# Predictions of a model fitted to DFT (not calculations)

Crystal	Symmetry	System	Theory	Remark	Result
Ti2InC	P63/mmc	(10-10) surface	ML-r²SCAN	-	r2SCAN Ead(CO) -1.79 eV
amorphous Si62K26P9Li3 oxide	-	-	ML-r²SCAN	a learned potential made the glass	dielectric constant κ (static) 5.31
BaCaZnP2	Cmc21, orthorhombic	-	ML-r2SCAN+rVV10	-	electron effective mass 0.36 m_0
YGaO3	R-3c, rhombohedral	migration of the Y vacancy, ion charge: 3, path: the easiest	ML-r2SCAN on a learned potential's paths	-	diffusion barrier 2.97 eV
SrDyAuSe3	Pnma, orthorhombic	point defect v_Sr	ML-r2SCAN+rVV10 with HSE06 band edges	further charges may be stable; 4f levels left out	trap level Et − Ev (−/0) 0.08 eV
LiCa2ICl4	P-1, triclinic	-	ML-r2SCAN and r2SCAN+rVV10	-	low-frequency dielectric constant 5.93
Zn5O2(AsO4)2	P-1	(100) surface	ML-r2SCAN+U+rVV10	-	γ_surf 0.86 J/m^2
a-(Al2O3)0.439(SiO2)0.273(SrO)0.288	-	-	ML-HSE	a learned potential made the glass	predicted gap with tail states 5.23 eV
Ca6Sc8In3Pt3O20	P21/c, monoclinic	point defect v_O×, O-rich	ML-r²SCAN	-	E_f 4.71 eV
Y2OS2	P21/c, monoclinic	point defect Zr_Y	ML-HSE	further charges may be stable	trap level Et − Ev (0/+) 2.90 eV
CuMg2V2O8	P21/c, monoclinic	-	ML-r2SCAN, with HSE06's ε∞	-	low-frequency dielectric constant 9.0
ScCr2B6	Immm, orthorhombic	(010) surface plane	ML-r²SCAN	-	γ_surf 2.78 J/m^2
K2Na3Ge2P4	P222	(010) surface	ML-r²SCAN	-	valence band maximum below the vacuum level 2.50 eV
Y3ScPd4	P4/mmm	-	ML-r²SCAN	-	shear elastic modulus 34.1 GPa
amorphous Ge31Sb17Te52	-	-	ML-r2SCAN+D3	a learned potential made the glass	energy of formation per atom 0.04 eV per atom
CsMn4O8	C2/m, monoclinic	-	ML-r2SCAN+U	-	electron effective mass 2.53 m_0